Wherever a method is named below, the value is a machine-learned estimate of what it would give, not a calculation or measurement. Some random noise has been added.

The table lists the ML-predicted HSE06 pair binding strength (energy by which the neutral pair lies below its separate neutral constituents) for the first-neighbour pair formed by an adsorbed vanadium atom and one B atom adsorbed on the sheet in monolayer MoSe2 as 1.6 eV.
For a pair of adjacent defects in zinc-blende GaP comprising one Sc atom in an interstitial position and an interstitial Zn atom, ML-predicted HSE06 gives the neutral binding energy (referenced to the two isolated neutral defects, positive if pairing is favoured) as about 0.27 eV.
The ML-predicted HSE06 value of the neutral-pair binding energy (positive when the pair is more stable than its separate neutral parts) for a defect pair in wurtzite AlN with Au occupying one Al site next to S substituting for N is 4.9 eV.
In ML-predicted r2SCAN, the solute segregation energy (energy with the dopant at its preferred interface site less that with it in the semiconductor) associated with Zn at a site normally held by Si at the plane of contact between PdSn3 (relaxed from COD 1536193) and Si(001) (remark: an idealized interface) is -2.1 eV.
What does ML-predicted r2SCAN give for the impurity-modified work of separation of the interface between Ir(111) and baddeleyite-type ZrO2(111) containing 3.0e14 F atoms per square centimetre (remark: not checked against measurements)? about 0.8 J/m2.
For an interstitial Pt atom where ScPt3 (relaxed from COD 1523300) meets Si(001) (remark: an idealized interface), ML-predicted r2SCAN gives the bulk-to-interface transfer energy (dopant energy at the best interface site minus that in the semiconductor) as about -1.9 eV.
Estimated impurity-modified work of separation for β-YF3-type YF3(111) coated with Ir(111), with 8.4 H atoms per square nanometre at the boundary (remark: this method failed a lab check: a work of adhesion's change between two substrates) (ML-predicted r2SCAN+rVV10): about 0.2 J/m2.
The ML-predicted HSE06 value of the pair binding strength (energy by which the neutral pair lies below its separate neutral constituents) for Si with a substitutional Zr atom sitting right next to a single F atom replacing Si is about 3.2 eV.
ML-predicted r2SCAN puts the work of separation (relaxed, with the impurity staying on whichever surface gives the lower energy) for a layer of Cu(111) on a substrate of Ga2O3(100) (β-gallia structure) with O impurities at 1.1e15 cm⁻² sandwiched between them (remark: not checked against measurements) at 0.5 J/m².
For reference, the ML-predicted HSE06 pair stabilization energy (energy saved by combining two neutral defects into a neutral complex) for a single As atom replacing O and an extra vanadium atom between lattice sites on neighbouring sites in fluorite CeO2 is 1.8 eV.
In the ML-predicted HSE06 description of a single P3SnV defect in germanium, the total binding energy (fully separated minus clustered, neutral charge states throughout) is 4.6 eV.
For reference, the ML-predicted HSE06 pair binding energy (energy of the isolated neutral defects minus that of the neutral pair) for an extra B atom between lattice sites and Li at an interstitial site on neighbouring sites in SiC (P63mc) is 1.3 eV.
